compound & space group & functional & average electron effective mass [mₑ] \\
\hline
TiMg14Si7H14O37 & P-1 & ML-r²SCAN+rVV10 & 34 \\
HfRb2K2Si2Se9 & P-1 & ML-r²SCAN+rVV10 & 2.26 \\
HfNiGeO5 & C2/c & ML-r²SCAN & 1.23 \\
K6Br5Cl & C2/m & ML-r²SCAN+rVV10 & 0.39 \\
GaPO4 & P21 & ML-r²SCAN & 0.56 \\
C3H5NO3 & P21/c & ML-r²SCAN & 5.0 \\
AgAsOS & Pbcm & ML-r²SCAN & 0.69 \\
MoP2O8 & P-3m1 & ML-HSE06 with spin-orbit coupling where it matters, over all directions & 0.87 \\